Rough figures, taken from calculations and perturbed at random

Crystal; System; Theory; Remark; Ε(+4/+3) above the valence band maximum [eV]
α-Al2O3; C occupying one O site adjacent to C substituting for Al; approximate HSE06; "the host may rearrange around C_Al–C_O(+4); a level of C_Al–C_O may be missing"; 1.09